Estimates for ideal, clean interfaces

Compound  Method  Remark  Separation work [J m⁻²]
cementite-type Cr3C(010)/orthorhombic nickel monosilicide (001)  ML-predicted r2SCAN+rVV10  -  5
chalcopyrite silver aluminum telluride (110)/trigonal magnesium iodide (0001)  ML-predicted r2SCAN+rVV10  -  0.2
orthorhombic dimolybdenum carbide (101)/rhombohedral zirconium dichloride (0001)  ML-predicted r2SCAN+rVV10  this method failed a lab check: work of separation  0.5
Fm-3m InTe(110) on I-42d CuAlS2(110)  ML-predicted r2SCAN+rVV10  this method failed a lab check: work of separation  0.6
R-3m PdCoO2(01-12) on Pnma Ni3B(001)  ML-predicted r2SCAN+rVV10  -  2.6
C2/m CoGe(110) on P63/mmc Zr(10-11)  ML-predicted r2SCAN+rVV10  -  4.5
Fm-3m Cu(100) on Pnma LaYO3(100)  ML-predicted r2SCAN+rVV10  this method failed a lab check: work of separation  1.3
cubic rubidium hydride (110)/tetragonal Cu2CdSiTe4(001)  ML-predicted r2SCAN+rVV10  -  0.9
orthorhombic nickel germanide (101)/tetragonal yttrium tetraboride (100)  ML-predicted r2SCAN+rVV10  -  2.8
hexagonal LaGa2(10-11)/tetragonal TiAlN2(001) [rock salt (100)]  ML-predicted r2SCAN+rVV10  -  1.7
Fm-3m HgPo(100) on P6/mmm VB2(10-12)  ML-predicted r2SCAN+rVV10  -  2.2
hexagonal chromium antimonide (10-10)/B27-TiB(101)  ML-predicted r2SCAN+rVV10  -  2.6
hexagonal niobium nitride (10-10)/cubic strontium fluoride (111)  ML-predicted r2SCAN+rVV10  this method failed a lab check: work of separation  0.5
delafossite cuprous chromite (1-102)/half-Heusler yttrium platinum antimonide (100)  ML-predicted r2SCAN+rVV10  -  1.1
cubic LaPb3(111)/cubic scandium trialuminide (111)  ML-predicted r2SCAN+rVV10  -  1.6
I4/m Hf5Te4(110) on Fm-3m MnS(100)  ML-predicted r2SCAN+rVV10  this method failed a lab check: work of separation  1